Machine-learning estimates, not calculations

film of hexagonal K3P(10-10) on hexagonal CuAlO2(11-20) by estimated r²SCAN+rVV10 -> work of separation W_sep 0.78 J m-2
film of cubic V3Si(100) on fcc Ag(111) by estimated r²SCAN+rVV10 -> work of separation W_sep 2.48 J m-2